Q: What does an ML model of the study of adsorption in HSE06 (starting from r2SCAN+rVV10's structures) give for a SrGa$_2$P$_2$(10$\bar{1}$2) slab [P6$_3$/mmc, #194]?
A: The adsorption energy of H by HSE06 is -0.30 eV.

Task: estimate the ML-r2SCAN with HSE06 band edges result for the $\mathrm{Mg_{Cu}}$ defect in NdCuS$_2$ [P2$_1$/c, #14] (remark: further charges may be stable; 4f levels left out).
Answer: transition level above valence band (+1/0) 2.09 eV

Q: What does ML-r2SCAN+rVV10 with HSE06 band edges give for tetragonal Dy$_2$O$_2$Te(103) covered by half-Heusler ThNiSn(110) (remark: 4f levels left out)?
A: The valence offset (film less substrate) is 1.02 eV.

Task: estimate the ML-r2SCAN result for Re and Co on each other's sites in V$_2$ReCo [P4$_2$/mmc, #131] (charge: 0).
Answer: energy to exchange two nearby atoms 0.45 eV

Task: estimate the ML-r2SCAN+rVV10 with HSE06 band edges result for Pd(001) on LiCl(110) (rock salt structure).
Answer: electron barrier 4.14 eV

Task: estimate the ML-r2SCAN result for a-ZrO$_2$ covered by Ir$_3$Sc, with 4.5 interfacial O atoms per nm² (remark: a learned potential made the glass).
Answer: unrelaxed work of separation 3.99 J/m²

Q: What does ML-r2SCAN give for a CaGeF$_6$(111) slab [Fm$\bar{3}$m, #225] (from the bulk band edges)?
A: The ionization potential is 10.34 eV.

Task: estimate the ML-r2SCAN result for a film of V on O-terminated diamond(110).
Answer: interface energy -4.53 J/m²